| formula | space group | case | theory | remark | (0/+) thermodynamic transition level above the valence band edge [eV] |
|---|---|---|---|---|---|
| RaBa(O$_{2}$)$_{2}$ | No. 12 | Vac$_\text{O}$ | ML-r2SCAN with HSE06 band edges | further charges may be stable | 0.89 |